Approximate values from a learned model for possibly hypothetical materials (not calculations)

glassy silicon lanthanum titanium oxynitride (Si0.66La0.29Ti0.05O0.928N0.618)
functional: an ML model of a learned potential
mass density: 4.05 g cm⁻³

glassy Si0.57Al0.33Ta0.1O1.88
functional: an ML model of a learned potential
mass density: 2.87 g cm⁻³

glassy Si0.59Mg0.35Ta0.06O1.68
functional: an ML model of a learned potential
mass density: 2.87 g cm⁻³

glassy S-Ge-Ga-Te (20 at.% Ge, 20 at.% Ga and 10 at.% Te, balance S)
functional: an ML model of a learned potential
mass density: 3.65 g cm⁻³

glassy Al0.64Si0.17Ta0.12Ti0.07O1.74
functional: an ML model of a learned potential
mass density: 3.55 g cm⁻³

glassy Se0.43Ge0.35S0.13Sb0.09
functional: an ML model of a learned potential
mass density: 4.40 g cm⁻³

amorphous Ge16Al16Sb5Se38O25
functional: an ML model of a learned potential
mass density: 3.92 g cm⁻³

glassy Se0.56Sb0.27Ge0.17
functional: an ML model of a learned potential
mass density: 4.77 g cm⁻³

amorphous Sb54Se41Te5
functional: an ML model of a learned potential
mass density: 5.57 g cm⁻³

glassy Mg0.58Sr0.2Ta0.12Si0.1O1.28
functional: an ML model of a learned potential
mass density: 4.23 g cm⁻³

glassy aluminum silicon lanthanum oxynitride (Al0.5Si0.43La0.07O1.565N0.1)
functional: an ML model of a learned potential
mass density: 2.93 g cm⁻³

amorphous Al68Si28Y4 oxide
functional: an ML model of a learned potential
mass density: 2.81 g cm⁻³

amorphous Si84Ca16 oxynitride with 30% N
functional: an ML model of a learned potential
mass density: 2.70 g cm⁻³

glassy La0.76Si0.24O1.62
functional: an ML model of a learned potential
mass density: 5.48 g cm⁻³

glassy Y0.7Al0.3Ox
functional: an ML model of a learned potential
mass density: 4.52 g cm⁻³

amorphous Si71Ta23Ti6 oxynitride with 36% N
functional: an ML model of a learned potential
mass density: 3.98 g cm⁻³

amorphous Si66Mg34 oxynitride with 11% N
functional: an ML model of a learned potential
mass density: 2.56 g cm⁻³

glassy Te0.67As0.33
functional: an ML model of a learned potential
mass density: 5.54 g cm⁻³

glassy Ta0.4Si0.36Ti0.14Y0.1O2.15
functional: an ML model of a learned potential
mass density: 4.72 g cm⁻³

glassy Si0.86Mg0.14O1.86
functional: an ML model of a learned potential
mass density: 2.26 g cm⁻³

amorphous Si76Pt24 oxynitride with 39% N
functional: an ML model of a learned potential
mass density: 3.55 g cm⁻³

amorphous Sr36La33Al31 oxide
functional: an ML model of a learned potential
mass density: 4.65 g cm⁻³

glassy silicon aluminum oxynitride (Si0.55Al0.45O1.291N0.323)
functional: an ML model of a learned potential
mass density: 2.66 g cm⁻³

amorphous Si88Mg12 oxide
functional: an ML model of a learned potential
mass density: 2.24 g cm⁻³